Surrogate-model predictions

With ML-predicted HSE06, we obtain for the Na_Cu-P_Cu complex in cuprite Cu2O an energy released by the reaction Na_Cu(0) + P_Cu(+1) → Na_Cu–P_Cu(+1) of 0.38 eV.
With ML-HSE06, we obtain for a complex of an In atom occupying a Hf site and Nb substituting for Hf in monoclinic HfO2 (P21/c) a reaction energy gain for In_Hf(-1) + Nb_Hf(+1) → In_Hf–Nb_Hf(0) of 0.34 eV.
Calculations on Ga migration by the vacancy mechanism in TaC (Fm-3m) (rock-salt, on C's site, paired with a vacancy of C) with ML-r2SCAN yield a hopping barrier for long-range diffusion of 4.12 eV.
With ML-estimated HSE06, we obtain for a W atom occupying a Se site beside substitutional Hf on the W sublattice in 2H-WSe2 (P63/mmc) (remark: shallow levels aren't counted) a transition level above valence band (0/-1) of 0.26 eV.
Calculations on the nearest-neighbour pair of the Sr-on-In substitution and Se occupying one P site in zinc-blende InP with ML-HSE06 yield a binding energy associated with Se_P(+1) + Sr_In(-1) → Se_P–Sr_In(0) of 0.54 eV.
With ML-estimated HSE06, we obtain for a Te_Si substitution paired with a Cr interstitial in Si-I a binding energy of the neutral pair of 0.75 eV.
With surrogate HSE06, we obtain for a Zr substitutional on Al paired with an interstitial vanadium atom in α-Al₂O₃ a binding energy (positive if they attract) (Zr_Al(+1) + vanadium_i(+3) → Zr_Al–vanadium_i(+4)) of -1.11 eV.
With ML-predicted HSE06, we obtain for a nearest-neighbor pair of tantalum on the zinc site and calcium on the zinc site in InGaZnO4 (P2/m) (an ordered alloy) a binding energy with pair and constituents neutral of 0.13 eV.
Calculations on a complex of aluminum in place of one carbon atom and arsenic replacing a carbon atom in 4H-SiC with ML-predicted HSE06 yield a binding energy with the Fermi level at the valence band's top of -0.37 eV.
Calculations on O on Ge's site next to interstitial Li in SiGe, ordered as zinc blende (the real alloy is random) with ML-estimated HSE06 yield a binding energy for O_Ge(-2) + Li_i(+1) → O_Ge–Li_i(-1) of 1.6 eV.
With ML-HSE06, we obtain for Ba substituting for Zr with Nb occupying one Zr site as its nearest neighbour in monoclinic ZrO2 (P21/c) a binding energy for E_F pinned at mid-gap of 0.64 eV.
With ML-estimated HSE06, we obtain for a complex of Te at an O site and an extra, interstitial H atom in α-quartz SiO2 (remark: shallow levels aren't counted) a location of ε(+2/+1) above the valence band edge of 0.47 eV.
Calculations on the As_Cd-In_Cd complex in zinc-blende CdTe with ML-predicted HSE06 yield a E_B (neutral) of 0.82 eV.
Calculations on Se at a site normally held by O with Re substituting for Sc as its nearest neighbour in cubic Sc2O3 (Ia-3) with ML-HSE06 yield a reaction energy gain for Re_Sc(+1) + Se_O(0) → Re_Sc–Se_O(+1) of 0.69 eV.
Calculations on the In_Ga-Si_As complex in zinc-blende GaAs with ML-estimated HSE06 yield a binding energy, neutral complex from neutral partners of -0.04 eV.
Calculations on the nearest-neighbour configuration of the Sr-on-Be substitution and the O-on-Be substitution in wurtzite BeO with surrogate HSE06 (remark: shallow levels aren't counted) yield a transition level for 0/-1 relative to the VBM of 5.55 eV.
Calculations on interstitial Li and Sc at a site normally held by Zn on neighbouring sites in B4 ZnO with estimated HSE06 yield a defect-pair binding energy for Sc_Zn(+1) + Li_i(+1) → Sc_Zn–Li_i(+2) of -0.5 eV.
Calculations on a single Be atom replacing W directly beside O at a site normally held by S in bulk 2H-WS2 with estimated HSE06 (remark: shallow levels aren't counted) yield a transition level above valence band (-2/-3) of 1.13 eV.
With ML-predicted HSE06, we obtain for the B_Si-Na_i complex in zircon-type HfSiO4 a stabilization energy of the pair in B_Si(-1) + Na_i(-1) → B_Si–Na_i(-2) of -0.02 eV.
With ML-estimated HSE06, we obtain for a Ti_La substitution next to a Fe atom at an interstitial site in hexagonal La2O3 (remark: shallow levels aren't counted) a +4/+3 level, VBM-referenced of 1.5 eV.
Calculations on a complex of the F-on-Sb substitution and I on the Sb sublattice at nearest-neighbour separation in cubic GaSb with estimated HSE06 yield a binding energy (positive if they attract) (F_Sb(0) + I_Sb(+2) → F_Sb–I_Sb(+2)) of 0.67 eV.
With ML-HSE06, we obtain for substitutional La on the Ga site next to substitutional Ca on the Ga site in hexagonal GaN (remark: shallow levels aren't counted) a 0/-1 transition level relative to the CBM (downward) of 2.46 eV.
Calculations on Cr(i), q = +3 in Si3N4 (β-phase) with surrogate r2SCAN yield a hopping barrier for long-range diffusion of 0.6 eV.
With surrogate HSE06, we obtain for the C_In-Cu_i complex in bixbyite In2O3 (Ia-3) a binding energy (positive if they attract) (C_In(+1) + Cu_i(+1) + e⁻ → C_In–Cu_i(+1)) of 1.32 eV.
With surrogate r2SCAN, we obtain for interstitially diffusing Pd with charge 0 in ZrSiO4 (zircon-type) a migration energy of 0.16 eV.
Calculations on C on Zr's site next to Ta on Hf's site in HfZrO4 (Pc) (an ordered alloy) with ML-HSE06 yield a binding energy (positive if they attract) (C_Zr(+2) + Ta_Hf(+1) → C_Zr–Ta_Hf(+3)) of 0.32 eV.
Calculations on S substituting for Mo beside Ba substituting for Mo in bulk 2H-MoS2 with estimated HSE06 (remark: shallow levels aren't counted) yield a 0/-1 level, VBM-referenced of 0.54 eV.
With surrogate r2SCAN, we obtain for vacancy-mediated Ag diffusion in ZnTe (F-43m) (zinc-blende, on Zn's site, paired with a vacancy of Zn, charge -3) a migration energy of 1.15 eV.
With ML-predicted HSE06, we obtain for the C_Zn-Mg_Zn pair in sphalerite (ZnS) (remark: shallow levels aren't counted) a thermodynamic charge transition level (+2/0) from the valence band of 1.58 eV.
With ML-estimated r2SCAN, we obtain for Ca substituting Y and migrating via a Y vacancy [-4] in YOF (R-3m) (rhombohedral) a long-range migration barrier of 2.81 eV.
With surrogate HSE06, we obtain for Re on B's site next to Ti on B's site in bulk hexagonal BN a binding energy of the -1 complex of 1.71 eV.
With estimated HSE06, we obtain for a nearest-neighbor pair of a germanium atom occupying a silicon site and carbon replacing a nitrogen atom in Si2N2O (Cmc21) a binding energy at E_F = the valence band's top of 0.24 eV.